Estimated by a model fitted to DFT

| formula | space group | system | theory | remark | result |
|---|---|---|---|---|---|
| cubic Sc₂O₃ | Ia3̄ | Li_Sc–Ta_Sc complex | estimated HSE06 | - | E_b (energy cost of separating the pair) for Li_Sc⁻² + Ta_Sc⁺² → (Li_Sc-Ta_Sc)⁰ 1.26 eV |
| zircon (ZrSiO₄) | - | Na_Si–Zn_Zr complex | ML-HSE06 | shallow levels aren't counted | acceptor level (0/-1) above E_v 1.22 eV |